Sr9Ba3Te6Se2S4 (space group C2/m, monoclinic), at 300 K / ML-r2SCAN+rVV10 / median phonon scattering time for heat-carrying modes 15 ps
Ru4GeSi3 (space group R3, rhombohedral) / ML-DFT-HSE06 / predicted SOC-corrected minimum direct gap 0.7 eV